Surrogate-model predictions

P63mc CdSe(10-10) on P-3m1 BaMg2Bi2(0001)
functional: estimated r2SCAN+rVV10
interfacial work of separation: 0.7 J/m²